Machine-learning estimates, not calculations

ML-estimated r²SCAN+rVV10 predicts that InSe(0001) [R3m]/Sr₂ZnN₂(110) [I4/mmm] has a work of separation of 0.37 J/m².

ML-estimated r²SCAN+rVV10 predicts that SrSn₂As₂(0001) [R-3m]/ZrSiSe(001) [P4/nmm] has a work of separation of 0.4 J/m².

ML-estimated r²SCAN+rVV10 gives CuSe₂(010) [Pnnm]/Cu₃VS₄(100) [P-43m] (remark: this method failed a lab check: work of separation) a work of separation of 0.65 J/m².

ML-estimated r²SCAN+rVV10 gives MoTe₂(001) [P2₁/m]/MnPt(110) [P4/mmm] a work of separation of 1.3 J/m².

ML-estimated r²SCAN+rVV10 gives Nb₅Se₄(100) [I4/m]/Sn(101) [I4₁/amd] a work of separation of 0.43 J/m².

ML-estimated r²SCAN+rVV10 predicts that YCu₅(10-10) [P6/mmm]/ZrPtGe(100) [Pnma] has a work of separation of 3.25 J/m².

ML-estimated r²SCAN+rVV10 gives W(110) [Im-3m]/SrCO₃(100) [Pnma] (remark: this method failed a lab check: work of separation) a work of separation of 1.02 J/m².

ML-estimated r²SCAN+rVV10 gives Ga₂O₃(01-12) [R-3c]/BeTe(110) [F-43m] a work of separation of 0.71 J/m².

ML-estimated r²SCAN+rVV10 gives PtGe₂(110) [Pnnm]/SiSe₂(010) [Ibam] (remark: this method failed a lab check: work of separation) a work of separation of 0.23 J/m².

ML-estimated r²SCAN+rVV10 predicts that Ti(0001) on CaZrO₃(001) (remark: this method failed a lab check: a work of adhesion's change between two substrates) has a work of separation of 2.49 J/m².

ML-estimated r²SCAN+rVV10 predicts that P63/mcm Zr5Si3(10-11) on P4/mmm CuAu(110) has a work of separation of 3.33 J/m².

ML-estimated r²SCAN+rVV10 predicts that Cu(111) on C54-type TiSi₂(001) (remark: this method has passed no lab check, and failed one on pairs that react) has a work of separation of 3.1 J/m².